Estimated by a model fitted to DFT

1. ZrSiO4 in I41/amd, complex of Ag occupying one Si site and an empty O lattice site at nearest-neighbour separation: ML-HSE06 complex binding energy for total charge 0 3.57 eV
2. ZnS in F-43m, Zr on the Zn site paired with a Zn vacancy with charge -1, zinc-blende: surrogate r2SCAN activation energy for migration 1.64 eV